Machine-learning estimates, not calculations

estimated r2SCAN+rVV10 gives Fe(110) on Sr-ended SrZrO3(101) (orthorhombic perovskite structure) (remark: this method failed a lab check: a work of adhesion's change between two substrates) a work of interfacial separation per unit area of 1.14 J/m². estimated r2SCAN+rVV10 predicts that cubic ScAl$_3$ (111) with a TiSi$_2$ (010) [Cmcm] overlayer has an interface separation energy of 2.76 J/m². estimated r2SCAN+rVV10 predicts that F-43m LuNiSb(110) on Fm-3m Li2Se(110) has an interface separation energy of 1.27 J/m². estimated r2SCAN+rVV10 predicts that Pm-3m YbIn(110) on Fd-3m ZrW2(110) has an interface separation energy of 3.22 J/m². estimated r2SCAN+rVV10 gives P21/m HfTe3(001) on Pnma Nb2C(100) an interface separation energy of 2.24 J/m². estimated r2SCAN+rVV10 gives Fm-3m TaC(100) on Fm-3m KBr(100) (remark: this method failed a lab check: work of separation) an interface separation energy of 0.44 J/m². estimated r2SCAN+rVV10 gives tetragonal Sr$_3$Ti$_2$O$_7$ (001) with a hexagonal ZrNi$_3$ (10$\bar{1}$0) overlayer (remark: this method failed a lab check: work of separation) an interface separation energy of 1.43 J/m². estimated r2SCAN+rVV10 gives orthorhombic LaRh (001) with a cubic TaN (100) overlayer an interface separation energy of 1.8 J/m². estimated r2SCAN+rVV10 gives orthorhombic perovskite BaTiO$_3$ (100) with a hexagonal Zr (10$\bar{1}$1) overlayer (remark: this method failed a lab check: work of separation) an interface separation energy of 2.92 J/m². estimated r2SCAN+rVV10 predicts that cubic Ti$_2$C (100) with a fluorite-type DyH$_2$ (111) overlayer has an interface separation energy of 2.11 J/m². estimated r2SCAN+rVV10 gives B1 NaI (100) with a cubic LaTe (100) overlayer (remark: this method failed a lab check: work of separation) an interface separation energy of 0.67 J/m². estimated r2SCAN+rVV10 predicts that Pnma YScO3(001) on P63/m Si3N4(10-10) has an interface separation energy of 2.51 J/m². estimated r2SCAN+rVV10 predicts that palmierite-type Sr$_3$V$_2$O$_8$ (0001) with a tetragonal ZnF$_2$ (101) overlayer has an interface separation energy of 0.88 J/m². estimated r2SCAN+rVV10 predicts that body-centered cubic Li (110) with a cubic FeCo (110) overlayer has an interface separation energy of 2.14 J/m². estimated r2SCAN+rVV10 predicts that cubic SnTe (100) with a sillenite-type Bi$_{12}$SiO$_{20}$ (100) overlayer has an interface separation energy of 0.69 J/m². estimated r2SCAN+rVV10 gives monoclinic LaNbO$_4$ (010) with a hexagonal LaGa$_2$ (10$\bar{1}$1) overlayer (remark: this method failed a lab check: work of separation) an interface separation energy of 0.77 J/m². estimated r2SCAN+rVV10 predicts that Immm Nb3B4(001) on I4/m Ta4N5(100) has an interface separation energy of 3.28 J/m². estimated r2SCAN+rVV10 predicts that cubic BaF$_2$ (110) with a tetragonal CuInS$_2$ (110) overlayer has an interface separation energy of 0.59 J/m². estimated r2SCAN+rVV10 predicts that Cmcm ScSi(001) on Fm-3m CeO2(111) (remark: this method failed a lab check: work of separation) has an interface separation energy of 1.89 J/m². estimated r2SCAN+rVV10 predicts that tetragonal NbTe$_4$ (111) with a body-centered cubic Mo (110) overlayer has an interface separation energy of 2.55 J/m². estimated r2SCAN+rVV10 predicts that a Ba (110)/caesium chloride-type RuSi (110) stack (remark: this method has passed no lab check, and failed one on pairs that react) has a work of interfacial separation per unit area of 1.89 J/m². estimated r2SCAN+rVV10 predicts that R32 Ni3Se2(10-11) on Fm-3m Al(111) has an interface separation energy of 1.46 J/m². estimated r2SCAN+rVV10 predicts that monoclinic Sr$_2$B$_2$O$_5$ (101) with a cubic CdF$_2$ (110) overlayer has an interface separation energy of 1.08 J/m². estimated r2SCAN+rVV10 predicts that a Na (110)/B-terminated aluminium diboride-type NbB$_2$ (0001) stack (remark: this method has passed no lab check, and failed one on pairs that react) has a work of interfacial separation per unit area of 1.94 J/m². estimated r2SCAN+rVV10 gives Fm-3m Fe3Al(110) on I4/mmm WSi2(110) an interface separation energy of 4.31 J/m². estimated r2SCAN+rVV10 gives rhombohedral KErTe$_2$ (0001) with an antifluorite K$_2$S (111) overlayer an interface separation energy of 0.53 J/m². estimated r2SCAN+rVV10 predicts that P63/mmc Zr2InN(10-10) on Pm-3m Cu3Au(110) has an interface separation energy of 1.97 J/m². estimated r2SCAN+rVV10 predicts that Pm-3m KMgH3(110) on I-42d CuBSe2(101) has an interface separation energy of 1.21 J/m². estimated r2SCAN+rVV10 predicts that F-43m YNiBi(110) on P42/mnm SnO2(100) has an interface separation energy of 1.85 J/m². estimated r2SCAN+rVV10 gives orthorhombic IrGe (011) with a NaCl-type ThP (100) overlayer an interface separation energy of 1.98 J/m². estimated r2SCAN+rVV10 predicts that orthorhombic MoO$_3$ (100) with a hexagonal Mg (0001) overlayer (remark: this method failed a lab check: work of separation) has an interface separation energy of 3 J/m². estimated r2SCAN+rVV10 gives ε-Ni$_3$N (10$\bar{1}$1) with a hexagonal Ti$_2$AlC (0001) overlayer an interface separation energy of 4.73 J/m².